Q: What does ML-HSE06 with spin–orbit coupling give for the junction between Si0.34375Ge0.625Sn0.03125 and silicon on Ge(001) (remark: this method failed a lab check)?
A: The conduction-band offset (second layer minus the first layer) is -0.64 eV.

Q: What does ML-HSE06 with spin–orbit coupling give for the junction between In0.1875Ga0.8125Sb and In0.1875Al0.8125As on InP(001) (remark: this method failed a lab check)?
A: The conduction-band offset (second layer minus the first layer) is 0.00 eV.

Q: What does ML-r2SCAN meta-GGA give for crystalline WZrN2 on top of amorphous alumina, interfacial oxygen 4.5 nm⁻² (remark: a learned potential made the glass; this method failed a lab check)?
A: The effective work function is 4.70 eV.

Task: estimate the ML-r2SCAN meta-GGA result for Th5Si4(101) surface in P4_12_12, tetragonal.
Answer: specific surface energy 1.34 J m⁻²

Task: estimate the ML-r2SCAN meta-GGA result for CaGa2AlON3 in P1, triclinic.
Answer: estimated E_gap 2.93 eV

Task: estimate the ML-r2SCAN+rVV10 with HSE06 band edges result for 1L germanium monosulfide supported on iridium ditelluride (remark: this method failed a lab check).
Answer: Schottky barrier Φ_n 1.69 eV

Task: estimate the ML-r2SCAN meta-GGA result for a-Mg0.6Si0.4O0.744N0.437 (remark: a learned potential made the glass).
Answer: formation energy per atom (ΔE_f) -2.19 eV atom⁻¹

Task: estimate the ML-r2SCAN+U+rVV10 result for Rb3Na3MnBr8 in R-3m, rhombohedral.
Answer: effective mass of a hole (m*_h) 5.9 mₑ